## MgSn3Ge2Mo (space group Cm)
ML-r2SCAN results
largest principal plasma frequency: 3.11 eV

## Sc6Fe2Cd (space group Immm)
ML-r2SCAN results
largest principal plasma frequency: 1.87 eV

## Au7FeInLa2Zr6 (space group P-3m1)
ML-r2SCAN results
largest principal plasma frequency: 2.64 eV

## LuSiZn (space group Pnma)
ML-r2SCAN results
largest principal plasma frequency: 4.36 eV

## Ba6In4Mg2RhZn5 (space group Amm2)
ML-r2SCAN results
largest principal plasma frequency: 2.90 eV

## C3Ga3Sc2V4 (space group C2/c)
ML-r2SCAN results
largest principal plasma frequency: 2.21 eV

## Se2Sn2Te (space group Immm)
ML-r²SCAN+rVV10 results
largest principal plasma frequency: 4.86 eV

## GeIrSnZn (space group I-4m2)
ML-r2SCAN results
largest principal plasma frequency: 5.22 eV

## Ge2PdY (space group Immm)
ML-r2SCAN results
largest principal plasma frequency: 4.40 eV

## Ga5Li2Sc10 (space group P312)
ML-r2SCAN results
largest principal plasma frequency: 1.71 eV

## Bi3Pd9RhSe18 (space group P-1)
ML-r2SCAN results
largest principal plasma frequency: 1.84 eV

## Ca5Si3 (space group P-1)
ML-r2SCAN results
largest principal plasma frequency: 1.34 eV